Learned estimates of DFT results.

With ML-r2SCAN+rVV10, we obtain for the (211) surface of MgMnTe2 (I-42d) (from the bulk band edges) an ionization energy of 6.27 eV. Calculations on the monoclinic In1 Rb1 S2 (31$\bar{1}$) surface (C2/c, #15) (from the bulk band edges) with ML-HSE06 hybrid DFT yield an ionization energy of 6.03 eV.